Bi3Se4 (0001) (R-3m)/ZnSnSb2 (110) (I-42d) by ML-r2SCAN+rVV10 with HSE06 band edges (remark: this method failed a lab check) => n-type barrier height 0.3 eV
MgPd (111) (Pm-3m)/TlCl (110) (Pm-3m), fit 3 by ML-r2SCAN+rVV10 with HSE06 band edges (remark: this method failed a lab check) => n-type barrier height 0.1 eV
LaCd (110) (Pm-3m)/ZrGeO4 (001) (I41/a) by ML-r2SCAN+rVV10 with HSE06 band edges (remark: this method failed a lab check) => n-type barrier height 1.0 eV
monoclinic Cu3Zn2RhS6 (C2/m, monoclinic) by ML-r2SCAN+U => bulk modulus B 89 GPa
Ga (010)–1L HfSe2 interface by ML-r2SCAN+rVV10 with HSE06 band edges (remark: this method failed a lab check) => n-type barrier height 0.2 eV
monoclinic Al20Si6Mo15Pt4 (P21/c, monoclinic) by ML-DFT (r2SCAN) => estimated band gap 0.0 eV
KAg3Ga4 (P4/mmm), (102) surface by ML-DFT (r2SCAN) => work function φ 3.6 eV
post-spinel CaV2O4(101) surface by ML-r2SCAN+U => ionization energy 3.5 eV
trigonal Fr6Mn2Hg3Bi2N7O6 (P3, trigonal) by ML-DFT (r2SCAN) => hole effective mass m_p* 4 m_e
rhombohedral barium hexafluoroplumbate (BaPbF6) (R-3, rhombohedral), sulfur on the fluorine site by ML-r2SCAN with HSE06 band edges (remark: further charges may be stable) => acceptor level (1-/0) above E_v 4.2 eV
Cu2ZnSnTe2Se2 (P4/mmm), at 300 K by ML-r2SCAN+rVV10 => lattice thermal conductivity without isotope scattering 6 W/(m K)
monoclinic RbBi4Se7 (C2/m, monoclinic) by ML-DFT (r2SCAN) => high-frequency relative permittivity 12
KRb2I3 (P-3m1) by ML-r2SCAN+rVV10 => hole effective mass m_p* 2.7 m_e
glassy La0.7Ti0.3Ox by ML-r2SCAN+rVV10 (remark: a learned potential made the glass) => formation energy -3.7 eV per atom
monoclinic RhSbO4 (C2/m, monoclinic), temperature: 300 K by ML-r2SCAN+rVV10 => lattice thermal conductivity without isotope scattering 52 W/(m K)
Hf3Si4Se (I-4m2), (101) surface by ML-RPBE => sulfur adsorption energy calculated with the RPBE functional -1.8 eV